Values estimated by a neural network for materials that may not exist (not simulated directly):

When the (111) surface of Pd3Ni in Pm-3m is calculated with an ML model of the study of adsorption in HSE06+D4 (starting from r2SCAN's structures), the H* adsorption energy ΔE<sub>ads</sub> (hybrid DFT, HSE06+D4) is -0.7 eV.
When Fm-3m Al(111) on P42/mnm MgF2(101) is calculated with ML-r2SCAN+rVV10 with HSE06 band edges (remark: this method failed a lab check), the Φ<sub>Bn</sub> is 2.6 eV.